{"compound": "CdF5V", "space_group": "Immm", "method": "ML-DFT-HSE06", "electronic permittivity": 2.25}
{"compound": "Cd2GeS4", "space_group": "I-42m", "method": "ML-HSE06, on the structure from B3LYP", "electronic permittivity in HSE06": 4.95}
{"compound": "Mg3Be3Zn2S8", "space_group": "P32", "method": "ML-DFT-HSE06", "electronic permittivity": 4.51}
{"compound": "CuBCOCl4", "space_group": "R3m", "method": "ML-DFT-HSE06", "electronic permittivity": 2.55}
{"compound": "CeRb2S6Y2", "space_group": "C2/m", "method": "ML-DFT-r2SCAN", "electronic permittivity by r2SCAN": 4.64}
{"compound": "Co2F7Na3", "space_group": "C2", "method": "ML-DFT-HSE06", "electronic permittivity": 2.07}
{"compound": "Co2Ni3RuSb6Zr6", "space_group": "I-42d", "method": "ML-DFT-HSE06", "electronic permittivity": 16.7}
{"compound": "AsNaS2", "space_group": "C2/c", "method": "ML-HSE06, on the structure from r2SCAN+rVV10", "electronic permittivity in HSE06": 5.28}
{"compound": "AlC2P", "space_group": "I-42d", "method": "ML-DFT-r2SCAN", "electronic permittivity": 6.52}
{"compound": "F7TiY", "space_group": "P2_1/c", "method": "ML-r2SCAN0", "electronic permittivity": 2.24}
{"compound": "C2LiMnO6", "space_group": "P-1", "method": "ML-DFT-HSE06", "electronic permittivity": 3.27}
{"compound": "CsNdNb2O7", "space_group": "P4/mmm", "method": "ML-DFT-HSE06", "electronic permittivity": 3.95}
{"compound": "BiO6RuTc", "space_group": "P-31c", "method": "ML-r2SCAN0", "electronic permittivity": 10.9}
{"compound": "RbBiO2", "space_group": "C2/c", "method": "ML-DFT-r2SCAN", "electronic permittivity by r2SCAN": 3.72}
{"compound": "As3CsO5", "space_group": "P2_12_12_1", "method": "ML-DFT-HSE06", "electronic permittivity": 3.06}
{"compound": "CePuH2I4", "space_group": "P-6m2", "method": "ML-DFT-r2SCAN", "electronic permittivity by r2SCAN": 5.18}
{"compound": "O4PtY2", "space_group": "Cmce", "method": "ML-DFT-r2SCAN", "electronic permittivity": 5.93}
{"compound": "Y5Co2O12", "space_group": "P1", "method": "ML-DFT-HSE06", "electronic permittivity": 5.57}
{"compound": "H5NaZn2", "space_group": "Pnma", "method": "ML-DFT-r2SCAN", "electronic permittivity by r2SCAN": 3.51}
{"compound": "Cu4Mo3O10", "space_group": "P-1", "method": "ML-DFT-HSE06", "electronic permittivity": 7.60}
{"compound": "Bi4P6Se18", "space_group": "P-1", "method": "ML-DFT-HSE06", "electronic permittivity": 8.5}
{"compound": "Cl8Ga2KTl", "space_group": "C2/c", "method": "ML-DFT-HSE06", "electronic permittivity": 2.75}
{"compound": "InN6Ta3", "space_group": "Cmc2_1", "method": "ML-r2SCANh", "electronic permittivity": 9.4}
{"compound": "BiLaS3", "space_group": "P2_12_12_1", "method": "ML-DFT-r2SCAN", "electronic permittivity by r2SCAN": 9.3}